# Properties predicted by machine learning for materials that may not exist

amorphous B0.45Si0.31Al0.24O1.655 by ML-r2SCAN+rVV10 (remark: a learned potential made the glass) => Young's modulus E 51.3 GPa
amorphous Nb0.45Y0.27Pb0.28O1.81 by ML-r2SCAN+rVV10 (remark: a learned potential made the glass) => Young's modulus E 63 GPa
amorphous As6Ge8Se37Te49 by ML-r2SCAN+rVV10 (remark: a learned potential made the glass) => Young's modulus E 16.8 GPa
amorphous Al8Bi49Y43 by ML-r2SCAN (remark: a learned potential made the glass; the modulus is about 15% above a fully relaxed glass's) => Young's modulus E 48.2 GPa
amorphous Cu16Hf8W76 by ML-r2SCAN (remark: a learned potential made the glass; the modulus is about 15% above a fully relaxed glass's) => Young's modulus E 186 GPa
amorphous Ni80Si13W7 by ML-r2SCAN (remark: a learned potential made the glass; the modulus is about 15% above a fully relaxed glass's) => Young's modulus E 136 GPa
amorphous GeSiTiOxNy (Ge:Si:Ti = 56:22:22, O:N = 50:50) by ML-r2SCAN+rVV10 (remark: a learned potential made the glass) => Young's modulus E 117 GPa
amorphous In14Sb19Te67 by ML-r2SCAN+rVV10 (remark: a learned potential made the glass) => Young's modulus E 22.0 GPa